According to ML-DFT (r2SCAN), AlTiZr (I4₁md, tetragonal) has a theoretical density of 4.79 g/cm³.